# ML estimates for materials that may not exist

Task: estimate the ML-r2SCAN result for the (111) surface of LiSc2NbN4 (Fmm2).
Answer: IP 4.1 eV

Q: What does ML-r2SCAN give for a (010)-oriented surface of orthorhombic GaLiSiSe$_4$ (I222, #23)?
A: The IP is 6.2 eV.